## W2AgTmO8 (space group Pmmn)
ML-r2SCAN results
formation energy from the elements: -2.5 eV per atom

## Na2Si3GeAs6 (space group P21212)
an ML model of a calculation of effective masses (r²SCAN on HSE06's structure, without spin-orbit coupling) results
average effective mass of holes: 0.7 m0

## InC2 (space group P21/m), (113) surface
ML-LDA results
work function φ: 4.2 eV

## ScAlN2(110) [Pmc21] [wurtzite (10-10)] covered by Bi4Si3O12(110) [I-43d]
ML-r²SCAN+rVV10 with HSE06 band edges results
valence band offset ΔE_v (positive if lower in ScAlN2): -1.2 eV

## PtZn2Ti (space group P4/mmm), neutral titanium vacancy, Ti-rich
ML-r2SCAN results
formation enthalpy: 1.8 eV

## Sc2Se3 (space group P-31c), N on Se's site, in the growth that favours it most
ML-r²SCAN+rVV10 with HSE06 band edges results
remark: further charges may be stable
formation energy with the Fermi level at midgap: 1.2 eV

## ZnSe (space group P63mc), Se migration by the vacancy mechanism, charge: -2, path: the easiest
ML-HSE06 on a learned potential's paths results
migration energy: 1.6 eV

## Gd3AgAs (space group P4/mmm), (001) surface
ML-r2SCAN results
work function φ: 3.5 eV

## amorphous Ge0.06Sb0.04Te0.9
ML-r²SCAN with HSE06's shift results
remark: a learned potential made the glass; this method failed a lab check
predicted Tauc optical gap: 0.5 eV

## amorphous Ta0.27Si0.26Sc0.25La0.22O1.9
ML-r2SCAN results
remark: a learned potential made the glass
predicted electronic gap counting tail states: 4.1 eV

## AlNi2Tb (space group P63/mmc)
ML-r2SCAN results
remark: 4f levels left out
predicted VBM–CBM gap: 0.0 eV

## YP (space group Fm-3m)
ML-r²SCAN+rVV10 results
predicted VBM–CBM gap: 0.0 eV

## CaAl4ON4 (space group R3m)
ML-r²SCAN, quasi-harmonic to first order results
r²SCAN orientation-averaged coefficient of linear thermal expansion at 300 K: 4 10⁻⁶/K

## RuGa on a Si(111) substrate
ML-r²SCAN with HSE06 band edges results
remark: this method failed a lab check
φ_Bn: 0.6 eV

## LaVO2(SeO3)2 (space group P21/c), interstitial V
ML-r²SCAN with HSE06 band edges results
remark: further charges may be stable
(-1/0) defect level above the top of the valence band: 3.0 eV

## NiYGe (space group Pnma), (201) surface plane
ML-r2SCAN results
surface energy σ: 1.4 J/m^2

## MgBF5 (space group C2/c)
ML-r²SCAN+rVV10 results
shear modulus μ: 24 GPa

## amorphous Ta69Zn31 oxide
ML-r²SCAN with HSE06's shift results
remark: a learned potential made the glass; this method failed a lab check
predicted Tauc optical gap: 4.7 eV

## Hf18V2Si6Ru4W (space group Pbam)
ML-r2SCAN results
formation energy from the elements: -0.6 eV per atom

## K3Sb5O14 (space group P-1), temperature: 300
ML-r²SCAN+rVV10 results
isotope-pure κ_ph at T = 300 K, averaged over directions (BTE, r2SCAN): 1.5 W m-1 K-1

## Zr5Ta8SbRu3 (space group P63/m)
ML-r2SCAN results
predicted VBM–CBM gap: 0.0 eV

## Ta(110) [Im-3m]/Cd2GeAs4(001) [Pnma] contact, fit 3
ML-r²SCAN+rVV10 with HSE06 band edges results
remark: this method failed a lab check
φ_Bn: 0.7 eV

## amorphous Si0.44Al0.3Ca0.26O1.59
ML-r2SCAN results
remark: a learned potential made the glass
static k value: 7.3

## RhCuSr2O5 (space group Cmc21)
ML-r2SCAN results
predicted VBM–CBM gap: 0.0 eV